Surrogate-model predictions

estimated HSE06 run on hexagonal lanthanum(III) oxide, Na in an interstitial position paired with a substitutional C impurity at the La site (remark: shallow levels aren't counted) finished: ε(−2/+2) − Ev = 3.85 eV
ML-predicted HSE06 run on hexagonal gallium(III) nitride, Cu in an interstitial position paired with a substitutional P impurity at the N site finished: association energy (positive means attraction) for P_N (q = 0) + Cu_i (q = +1) -> (P_N–Cu_i) (q = +1) = 0.31 eV
ML-HSE06 run on zinc-blende CdTe [F-43m], Na on Cd's site next to interstitial O (remark: shallow levels aren't counted) finished: ε(−1/0) − Ev = 0.4 eV
ML-estimated HSE06 run on InGaZnO4 (indium gallium zinc oxide) [#10], F in an interstitial position paired with a substitutional Mg impurity at the Ga site, an ordered alloy finished: association energy (positive means attraction) for Mg_Ga (q = -1) + F_i (q = 0) -> (Mg_Ga–F_i) (q = -1) = 0.54 eV
estimated HSE06 run on 2H-tungsten disulphide, substitutional Te impurity at the S site paired with a substitutional Re impurity at the W site finished: association energy (positive means attraction) for Re_W (q = 0) + Te_S (q = 0) -> (Re_W–Te_S) (q = 0) = 0 eV
ML-HSE06 run on wurtzite AlN [P63mc], Sb on Al's site next to interstitial Al finished: association energy (positive means attraction) for Sb_Al (q = +2) + Al_i (q = +1) -> (Sb_Al–Al_i) (q = +3) = 0.32 eV
surrogate HSE06 run on germanium-I, substitutional N atom paired with a substitutional Au atom (remark: shallow levels aren't counted) finished: Ec − ε(−2/−1) = 0.08 eV
ML-HSE06 run on HfZrO4 (hafnium zirconate) [#7], substitutional Y impurity at the Zr site paired with a substitutional Na impurity at the Zr site, an ordered alloy finished: association energy (positive means attraction) for Na_Zr (q = +1) + Y_Zr (q = -1) -> (Na_Zr–Y_Zr) (q = 0) = 0.68 eV
surrogate HSE06 run on diamond cubic Si [Fd-3m], Cd on Si's site next to Ga on Si's site (remark: shallow levels aren't counted) finished: ε(0/+1) − Ev = 0.12 eV
estimated HSE06 run on bixbyite indium sesquioxide [#206], substitutional Ti impurity at the In site paired with a substitutional Cd impurity at the In site (remark: shallow levels aren't counted) finished: ε(+1/+2) − Ev = 0.12 eV
ML-HSE06 run on zinc-blende GaP [F-43m], S on P's site next to a vacancy of P (remark: shallow levels aren't counted) finished: ε(−1/0) − Ev = 1.73 eV
ML-estimated r²SCAN run on 4H-carborundum, interstitial Ti (Ti_i) diffusion, charge state +4 finished: migration barrier = 2.5 eV
estimated HSE06 run on molybdenite (molybdenum(IV) sulfide) [#194], S-site vacancy paired with a substitutional Sn impurity at the Mo site (remark: shallow levels aren't counted) finished: ε(−1/0) − Ev = 0.14 eV
surrogate HSE06 run on beta-Si3N4 [P63/m], Fe on Si's site next to La on Si's site finished: association energy (positive means attraction) for Fe_Si (q = -1) + La_Si (q = -1) -> (Fe_Si–La_Si) (q = -2) = -0.3 eV
ML-HSE06 run on quartz (silicon dioxide) [#154], substitutional Cu impurity at the Si site paired with a substitutional As impurity at the Si site (remark: shallow levels aren't counted) finished: Ec − ε(0/+1) = 6.99 eV
ML-predicted HSE06 run on zinc blende ZnTe, interstitial Mn (Mn_i) diffusion, charge state +3 finished: migration barrier = 0.88 eV
ML-estimated HSE06 run on monoclinic zirconium oxide, substitutional Te impurity at the O site paired with a substitutional Ba impurity at the Zr site (remark: shallow levels aren't counted) finished: ε(0/+2) − Ev = 1.91 eV
ML-predicted r²SCAN run on zinc blende indium(III) phosphide, interstitial N (N_i) diffusion, charge state -1 finished: migration barrier = 1.43 eV
ML-estimated r²SCAN run on zinc blende aluminium arsenide, interstitial Ar (Ar_i) diffusion, charge state 0 finished: migration barrier = 1.18 eV
ML-predicted HSE06 run on cubic yttrium(III) oxide [#206], substitutional Ti impurity at the Y site paired with a substitutional N impurity at the O site finished: association energy (positive means attraction) for EF = Ev + Eg/2 = 1 eV
estimated HSE06 run on zinc blende boron nitride, substitutional K impurity at the B site paired with a substitutional Cl impurity at the N site (remark: shallow levels aren't counted) finished: ε(+1/+2) − Ev = 0.84 eV
surrogate r²SCAN run on wurtzite zinc(II) oxide, interstitial P (P_i) diffusion, charge state -1 finished: migration barrier = 1.14 eV
estimated HSE06 run on CuAu-type InGaAs2, substitutional Zr impurity at the In site paired with a substitutional Hf impurity at the In site, an ordered alloy finished: association energy (positive means attraction) for p-type limit, EF = Ev = -0.23 eV
ML-estimated HSE06 run on monoclinic hafnium dioxide, Li in an interstitial position paired with a substitutional Te impurity at the O site finished: association energy (positive means attraction) for EF = Ev + Eg/2 = 0.3 eV
ML-estimated HSE06 run on α-stannous oxide [#129], substitutional F impurity at the O site paired with a substitutional C impurity at the Sn site finished: association energy (positive means attraction) for p-type limit, EF = Ev = 0.39 eV
ML-HSE06 run on α-quartz GeO2 [P3121], Mg on Ge's site next to Sn on Ge's site (remark: shallow levels aren't counted) finished: Ec − ε(0/+1) = 4.56 eV
ML-r²SCAN run on rhombohedral lithium metatantalate, interstitial Pt (Pt_i) diffusion, charge state +4 finished: migration barrier = 2.93 eV
estimated r²SCAN run on Sc2O3 [Ia-3], Mn migration by the interstitial mechanism, bixbyite, charge +2 finished: migration barrier = 1.07 eV
surrogate HSE06 run on anatase titania, C in an interstitial position paired with a substitutional F impurity at the O site (remark: shallow levels aren't counted) finished: ε(+2/+3) − Ev = 3.26 eV
estimated HSE06 run on garnet Y3Al5O12, interstitial Nb (Nb_i) diffusion, charge state +1 finished: migration barrier = 1.18 eV
surrogate HSE06 run on rutile stannic oxide [#136], substitutional Y impurity at the Sn site paired with a substitutional Li impurity at the Sn site (remark: shallow levels aren't counted) finished: ε(0/+1) − Ev = 0.6 eV
surrogate HSE06 run on corundum (aluminium oxide), interstitial O paired with a substitutional W impurity at the Al site finished: association energy (positive means attraction) for W_Al (q = -1) + O_i (q = -2) -> (W_Al–O_i) (q = -3) = 0.32 eV